Approximate values from a learned model for known or invented materials.

Crystal & Theory & Remark & VBM of the film relative to the substrate [eV] \\
\hline
R-3m KYS2(0001) on P63/mmc WSe2(0001) & ML-r2SCAN+rVV10 with HSE06 band edges & - & 0.83 \\
R-3m Sb2Te3(0001) on Fd-3m Si(111), fit 2 & ML-r2SCAN+rVV10 with HSE06 band edges & - & 0.38 \\
Sb$_2$TeSe$_2$(0001) (R3m)/Gd$_2$O$_3$(110) (Ia-3) & ML-r2SCAN+rVV10 with HSE06 band edges & 4f levels left out & 1.20 \\
YF$_3$(101) (Pnma)/Zr$_3$GeO$_8$(001) (I-42m) & ML-r2SCAN+rVV10 with HSE06 band edges & - & -2.54 \\
P63/mmc GaSe(0001) on Fm-3m MgO(100) & ML-r2SCAN+rVV10 with HSE06 band edges & - & 0.96 \\
BaF$_2$(110) (Fm-3m)/LaInO$_3$(100) (Pnma) & ML-r2SCAN+rVV10 with HSE06 band edges & - & -3.05 \\
GaSe(0001) (P-6m2)/Cu$_2$CdSnTe$_4$(101) (I-42m) & ML-r2SCAN+rVV10 with HSE06 band edges & - & -0.50 \\
P3121 AlAsO4(01-12) on Pm-3m K3OI(100) & ML-r2SCAN+rVV10 with HSE06 band edges & - & -3.76 \\
YOF(0001) (R-3m)/Ba$_3$MgNb$_2$O$_9$(01-11) (P-3m1) & ML-r2SCAN+rVV10 with HSE06 band edges & - & -0.27 \\
R-3c AlF3(01-12) on Imm2 SrSi6N8(100) & ML-r2SCAN+rVV10 with HSE06 band edges & - & -4.47 \\
SrMg$_2$As$_2$(10-11) (P-3m1)/SrO(100) (Fm-3m) & ML-r2SCAN+rVV10 with HSE06 band edges & - & 2.37 \\
I-42d ZnSnP2(100) on P4mm PbTiO3(100) & ML-r2SCAN+rVV10 with HSE06 band edges & - & 0.44 \\
In$_4$Se$_3$(100) (Pnnm)/BaMg$_2$As$_2$(0001) (P-3m1) & ML-r2SCAN+rVV10 with HSE06 band edges & - & 0.20 \\
P212121 BaSiO3(001) on Fd-3m Si(110) & ML-r2SCAN+rVV10 with HSE06 band edges & - & -4.02 \\
RuSi(110) (P2$_1$3)/CdSnP$_2$(100) (I-42d) & ML-r2SCAN+rVV10 with HSE06 band edges & - & 0.55 \\
As$_2$Te$_3$(001) (C2/m)/LiCl(100) (Fm-3m) & ML-r2SCAN+rVV10 with HSE06 band edges & - & 3.11 \\
BaTiO$_3$(100) (P4mm)/Al$_2$TiO$_5$(010) (Cmcm) & ML-r2SCAN+rVV10 with HSE06 band edges & - & 1.21 \\
La$_2$O$_2$Te(103) (I4/mmm)/ThOTe(001) (P4/nmm) & ML-r2SCAN+rVV10 with HSE06 band edges & - & 0.60 \\
R-3m SmSI(0001) on Pmc21 AlInN2(100) [wurtzite (11-20)] & ML-r2SCAN+rVV10 with HSE06 band edges & 4f levels left out & -1.12 \\
P21/c Ca3WO6(010) on P-4m2 AlGaAs2(100) [zincblende (110)], fit 4 & ML-r2SCAN+rVV10 with HSE06 band edges & - & -3.55 \\
Si$_3$N$_4$(0001) (P6$_3$/m)/KErTe$_2$(0001) (R-3m) & ML-r2SCAN+rVV10 with HSE06 band edges & 4f levels left out & -1.89 \\
Zr$_3$GeO$_8$(001) (I-42m)/PtO$_2$(010) (Pnnm) & ML-r2SCAN+rVV10 with HSE06 band edges & - & -1.43 \\
MgF$_2$(110) (P4$_2$/mnm)/MoTe$_2$(0001) (P6$_3$/mmc) & ML-r2SCAN+rVV10 with HSE06 band edges & - & -6.27 \\
La$_2$Hf$_2$O$_7$(110) (Fd-3m)/RbTmS$_2$(10-14) (R-3m), lattice match 2 & ML-r2SCAN+rVV10 with HSE06 band edges & 4f levels left out & -1.87 \\
Na$_2$O(110) (Fm-3m)/CdSnAs$_2$(110) (I-42d) & ML-r2SCAN+rVV10 with HSE06 band edges & - & -2.32 \\
P-1 Ca2V2O7(001) on P4mm BaTiO3(110) & ML-r2SCAN+rVV10 with HSE06 band edges & - & -0.83 \\
Ba$_3$MgNb$_2$O$_9$(01-11) (P-3m1)/InN(11-20) (P6$_3$mc) & ML-r2SCAN+rVV10 with HSE06 band edges & - & -1.51 \\
F-43m ErAuSn(100) on P63/mmc InSe(0001), fit 2 & ML-r2SCAN+rVV10 with HSE06 band edges & 4f levels left out & 1.24 \\
CaHBr(001) (P4/nmm)/CdZnTe$_2$(100) (P-4m2) [zincblende (110)] & ML-r2SCAN+rVV10 with HSE06 band edges & - & -1.97 \\
F-43m InSb(110) on R-3m RbLaS2(10-14) & ML-r2SCAN+rVV10 with HSE06 band edges & - & 1.80 \\
BaF$_2$(110) (Fm-3m)/MoO$_3$(100) (Pnma) & ML-r2SCAN+rVV10 with HSE06 band edges & - & 0.95 \\
BaTiF$_6$(10-10) (R-3m)/BeO(11-20) (P6$_3$mc) & ML-r2SCAN+rVV10 with HSE06 band edges & - & -2.91 \\